{"compound": "ZnPdF5", "space_group": "C2/c", "method": "ML-HSE06", "predicted energy band gap [eV]": 2.61}
{"compound": "triclinic Cd3Cr9TeS15", "space_group": "P1, No. 1", "method": "ML-HSE06", "predicted energy band gap [eV]": 1.14}
{"compound": "triclinic Pb2P2O7", "space_group": "P-1, No. 2", "method": "ML-HSE06", "predicted energy band gap [eV]": 5.17}
{"compound": "rhombohedral Y3ZrS6", "space_group": "R-3m, No. 166", "method": "ML-HSE06", "predicted energy band gap [eV]": 0.00}